Approximate values from a learned model for known or invented materials.

When intermetallic BaIrAl₂ [Cmcm, no. 63] is calculated with ML-r²SCAN, the phonon free energy F_ph(298 K) is -26 meV per atom.

When BaNb₄Ga₆BOs₁₂ [P4₂/mcm, no. 132] is calculated with ML-r²SCAN, the θ_D (from mean phonon frequency) is 347 K.

When NaHoSe₂ (sodium holmium selenide) [R-3m, no. 166] (temp. 300 K) is calculated with ML-r2SCAN+rVV10, the median v_g of heat-carrying phonons is 1.9 km s⁻¹.

We ran ML-r2SCAN+rVV10 on Tl₂PtICl₅ [I4mm, no. 107] and found that its predicted direct band gap with SOC is 1.1 eV.

We ran ML-r2SCAN + spin-orbit coupling on RbBaLaBr₆ (rubidium barium lanthanum bromide) [P-31c, no. 163] and found that its spin-splitting parameter α of the valence band is 0.000 eV Å.

When intermetallic Sc₂Ni₃Ru [P6₃/mmc, no. 194] is calculated with ML-r²SCAN, the imaginary dielectric function ε_2(633 nm) is 28.

When Au22H18Ag4N4O8 [P-1] is calculated with ML-r2SCAN+rVV10, the predicted direct band gap is 0.7 eV.

We ran ML-r²SCAN on La₂In₃Ge₂ (lanthanum indium germanide) [C2/m, no. 12] and found that its Poisson ratio (ν) is 0.25.